Machine-learning estimates, not calculations

estimated HSE06 run on wurtzite AlN in P63mc, Ga on N's site next to Zn on Al's site (remark: shallow levels aren't counted) finished: ε(+1/0) above the valence band maximum = 2.23 eV
surrogate HSE06 run on orthorhombic Si2N2O, O on N's site next to interstitial Mn (remark: shallow levels aren't counted) finished: thermodynamic charge transition level (-1/-2) from the valence band = 5.75 eV
estimated HSE06 run on HfZrO4 in Pc, Zn at a site normally held by Hf adjacent to a single La atom replacing Zr, an ordered alloy (remark: shallow levels aren't counted) finished: ε(0/-1) above the valence band maximum = 0.96 eV
ML-estimated HSE06 run on α-quartz SiO2, Cd_Si-Te_O pair (remark: shallow levels aren't counted) finished: ε(-1/-2) above the valence band maximum = 4.89 eV
ML-estimated HSE06 run on monoclinic ZrO2, Cu occupying one Zr site immediately neighbouring Sb on the Zr sublattice (remark: shallow levels aren't counted) finished: E(-1/-2) − E_VBM = 2.83 eV
surrogate HSE06 run on HfO2 in Pca21, Nb_Hf-W_Hf complex (remark: shallow levels aren't counted) finished: transition level for +1/0 relative to the VBM = 3.81 eV
estimated HSE06 run on theta-Al2O3 in C2/m, Ca_Al-Cu_Al complex (remark: shallow levels aren't counted) finished: -2/-3 charge-state transition energy above the VBM = 4.33 eV
surrogate HSE06 run on wurtzite GaN, one Y atom in place of a host Ga atom next to a single H interstitial (remark: shallow levels aren't counted) finished: transition level above valence band (+1/-1) = 2.83 eV
surrogate HSE06 run on bulk hexagonal BN, As on B's site next to N on B's site (remark: shallow levels aren't counted) finished: transition level above valence band (-1/-2) = 5.35 eV
ML-estimated HSE06 run on zircon-type ZrSiO4, complex of a single Mn atom replacing Si and the F_i defect at nearest-neighbour separation (remark: shallow levels aren't counted) finished: thermodynamic charge transition level (-2/-3) from the valence band = 4.74 eV
ML-estimated HSE06 run on MgO in Fm-3m, Sr on Mg's site next to Zr on Mg's site (remark: shallow levels aren't counted) finished: (0/-1) level measured from the valence band maximum = 6.5 eV
estimated HSE06 run on 4H-carborundum, vanadium substitutional on silicon next to a tin substitutional on silicon (remark: shallow levels aren't counted) finished: transition level ε(0/-) measured from the VBM = 2.03 eV
ML-estimated HSE06 run on wurtzite ZnO, Ag in place of one Zn atom next to a missing Zn atom (remark: shallow levels aren't counted) finished: (-1/-2) level measured from the valence band maximum = 1.22 eV
surrogate HSE06 run on β-Si3N4, extra C atom between lattice sites adjacent to Mg at a site normally held by Si (remark: shallow levels aren't counted) finished: (+2/+1) level measured from the valence band maximum = 0.2 eV
ML-estimated HSE06 run on beta-Ga2O3 in C2/m, W at a site normally held by Ga adjacent to the Ga_i defect (remark: shallow levels aren't counted) finished: transition level above valence band (+6/+5) = 1.02 eV
estimated HSE06 run on zinc-blende GaP, complex of a Li_Ga substitution and a Na_Ga substitution (remark: shallow levels aren't counted) finished: thermodynamic -2/-3 level above the valence band = 1.09 eV